Read every value below as a machine-learned estimate of what the stated method would give, not as a calculation or measurement. Some random noise has been added.

ML-predicted HSE06 predicts the binding energy (drop in energy from two distant neutral defects to one neutral pair) for the S-on-O substitution immediately neighbouring an empty Hf lattice site in monoclinic HfO2 to be 5.0 eV.
In this work, the neutral binding energy (referenced to the two isolated neutral defects, positive if pairing is favoured) for Al2O3 (R-3c) containing interstitial Nb and Ta at an interstitial site as nearest neighbours at the ML-predicted HSE06 level is 1.8 eV.
Modelling the W_C substitutional defect next to the Zr_i defect in diamond (remark: all defects neutral) with ML-predicted HSE06, one finds that the defect-defect binding energy is 5.2 eV.
In the case of monolayer MoSe2 containing Hf substituting for Mo and an added Pt atom on top of the layer as nearest neighbours, the binding energy (energy released when two neutral defects form a neutral pair) from ML-predicted HSE06 is about 2.20 eV.
For the association energy (energy released on pairing, with all species neutral) of a single N atom replacing P with one Pd atom in an interstitial position as its nearest neighbour in GaP, ML-predicted HSE06 yields about 0.74 eV.
The ML-predicted HSE06 result for the defect-pair binding energy (all species neutral, positive for attraction) of substitutional S on the Te site directly beside Li at a site normally held by Cd in zinc-blende CdTe is 0.1 eV.
As for the nearest-neighbour pair of Se at a site normally held by O and H occupying one O site in rutile SnO2, the binding energy (energy released when two neutral defects form a neutral pair) with ML-predicted HSE06 comes out at 0.0 eV.
The neutral complex binding energy that ML-predicted HSE06 assigns to the nearest-neighbour pair of interstitial S and substitutional Pd on the Zn site in zinc-blende ZnTe is 1.7 eV.
System: the Zn interstitial and a single Y atom replacing Hf on neighbouring sites in HfSiO4; functional: ML-predicted HSE06; pair binding strength (energy by which the neutral pair lies below its separate neutral constituents): 6.5 eV.
The short answer is that the ML-predicted HSE06 defect-defect binding energy for the C_O substitutional defect as a nearest neighbour of Pd substituting for Si in α-quartz SiO2 (remark: all defects neutral) is about 3.6 eV.
[ML-predicted HSE06] The pair binding energy for Mn at an interstitial site with As substituting for N as its nearest neighbour in wurtzite AlN (remark: all defects neutral) is about 1.09 eV.
Going by ML-predicted HSE06, the binding energy for a defect pair in monolayer MoTe2 with an adsorbed Cu atom next to an added Cr atom on top of the layer (remark: all defects neutral) should be 0.67 eV.
According to ML-predicted HSE06, the binding energy (separated minus paired, all defects neutral) for the 1NN complex of Ba occupying one Si site with Sb on the C sublattice in SiC (F-43m) equals 1.3 eV.
Note that the ML-predicted HSE06 binding energy (neutral pair relative to its separate neutral parts, positive if bound) for a complex of the Nb interstitial and the Be-on-B substitution at nearest-neighbour separation in BAs is 2.32 eV.
